| compound | functional | remark | ideal work of separation (W_sep) [J/m2] |
|---|---|---|---|
| tetragonal K2PdCl4(100) covered by cubic PbF2(110) | ML-r2SCAN+rVV10 | this method failed a lab check | 0.31 |
| tetragonal Ta5Ge3(110) covered by monoclinic Sr2B2O5(001) | ML-r2SCAN+rVV10 | this method failed a lab check | 1.69 |